Learned estimates of DFT results for materials that may not exist.

Q: What does ML-r2SCAN meta-GGA give for monoclinic Y<sub>8</sub>Fe<sub>4</sub>Sn<sub>2</sub>TeC<sub>4</sub> (P2<sub>1</sub>/m)?
A: The max. plasma freq. is 1.95 eV.

Q: What does ML-r2SCAN meta-GGA give for Ba3Al2Ag2Au4 (P-3m1)?
A: The max. plasma freq. is 4.04 eV.